Surrogate-model predictions

ML-DFT-r2SCAN run on Ti2Cr6MoS2 (titanium chromium molybdenum sulfide) (C2) finished: imaginary part of the interband dielectric function at 2 eV = 30.8
ML-DFT-r2SCAN run on Sc4TiAl5Ge9 (P2/m) finished: imaginary part of the interband dielectric function at 2 eV = 27.0